Note: every value here is a machine-learned estimate of the named method's result; none was calculated or measured. Some random noise has been added.

We report the ML-predicted DFT-HSE06 attachment energy (one extra neutral interstitial joining a neutral cluster, positive if bound) for the dopant-decorated vacancy Mg3V in diamond cubic Si (Fd-3m) after capturing an extra Nb atom between lattice sites as 1.8 eV.
Estimated binding energy E$_{b}$ for neutral pair from neutral constituents (energy cost of separating the pair) for the (C$_\text{Ge}$ + N$_\text{i}$) complex in diamond-cubic germanium (Fd$\bar{3}$m, No. 227) (ML-predicted DFT-HSE06): about 1.6 eV.
Checked the ML-predicted DFT-HSE06 Eb (positive if bound) for neutral defects for the Zn–Co complex (Zn_i–Co_i) in zinc blende SiGe (ordered alloy structure) and got 1.3 eV.
Within the ML-predicted DFT-HSE06 approximation, the binding energy (positive if they attract) (between neutral defects) for Br on Ge's site next to interstitial N in zinc-blende SiGe (F-43m, an ordered alloy) takes the value 2.88 eV.
For the S-Hf pair (S_Ge–Hf_i) in diamond-cubic germanium (Fd-3m), we find the ML-predicted DFT-HSE06 binding energy of the complex for neutral defects (isolated defects minus complex) to be 2.0 eV.
Based on ML-predicted DFT-HSE06, the attachment energy (one extra neutral interstitial joining a neutral cluster, positive if bound) for the defect in Si made by adding one Pd atom in an interstitial position to a vacant site bordered by two In in substitutional positions is estimated at 2.43 eV.
For a system consisting of the W_Si-Ta_i complex in zinc blende SiGe (ordered mixed crystal), the ML-predicted DFT-HSE06 binding energy Eb (positive means attraction) for neutral defects is 2.3 eV.
For diamond-cubic Ge (Fd-3m) containing an extra Ni atom between lattice sites attached to the vacancy-dopant cluster Te2V (remark: all defects neutral), ML-predicted DFT-HSE06 gives the binding energy of the added interstitial as 2.7 eV.
This section concerns As on Si's site next to interstitial Pt in diamond cubic Si (Fd-3m), whose complex binding energy (isolated defects minus complex) for neutral defects in ML-predicted DFT-HSE06 is 0.42 eV.
For a W interstitial defect paired with Si-site Br in zinc-blende Si0.5Ge0.5 (F-43m, compositionally ordered alloy), we find the ML-predicted DFT-HSE06 E_b for neutral pair from neutral constituents (positive if bound) to be 2.0 eV.
In the ML-predicted DFT-HSE06 description of a calcium substitutional next to a ruthenium interstitial defect in diamond cubic elemental silicon (Fd-3m), the binding energy (positive if they attract) (between neutral defects) is about 2.8 eV.
Going by ML-predicted DFT-HSE06, the pair binding energy (energy released on pairing) for neutral defects for Fe on Si's site next to Fe on Si's site in zinc-blende SiGe (F-43m, an ordered alloy) should be 0.4 eV.
The ML-predicted DFT-HSE06 number for the E_b for neutral pair from neutral constituents (positive means attraction) of a ruthenium–antimony defect pair (Ru_{i}–Sb_{Ge}) in zinc-blende Si0.5Ge0.5 (an ordered alloy) is 0.4 eV.
Next is an Ag–Nb defect pair (Ag_Si–Nb_i) in zinc-blende Si0.5Ge0.5 (ordered alloy structure), where ML-predicted DFT-HSE06 puts the binding energy (positive if they attract) (between neutral defects) at 2.32 eV.
